Crystal  Space group  Functional  States at Fermi level with spin-orbit coupling [per eV per atom]
tetragonal CaPdSrPt2  I-4m2  ML-r²SCAN  0.339
HfCoSi3  Cmmm  ML-r²SCAN  0.299
monoclinic Ga2GeBi  P2_1/m  ML-r²SCAN+rVV10  0.328
La5Bi4Sn  I4/m  ML-r²SCAN+rVV10  0.435